| compound | space group | theory | total (electronic + ionic) dielectric constant |
|---|---|---|---|
| Y2Al6ZnTe9Se4 | P63mc | ML-r2SCAN and r2SCAN+rVV10 | 9.8 |
| Li6Si2O7 | P-421m | ML-r2SCAN+rVV10 | 6.9 |
| RbVO4 | P1 | ML-r2SCAN | 6.7 |
| La<sub>4</sub>Y<sub>7</sub>Ga<sub>4</sub>AuO<sub>24</sub> | Pmmm | ML-r2SCAN | 23.7 |
| TaVO<sub>5</sub> | P2<sub>1</sub>/c | ML-r2SCAN | 34.4 |
| AlBiSe<sub>2</sub>O<sub>9</sub> | Cmmm | ML-r2SCAN | 20.8 |
| MgLuCrS4 | Imma | ML-r2SCAN and PBEsol+U | 12.0 |
| K2BaBe2H8 | R-3m | ML-r2SCAN | 7.4 |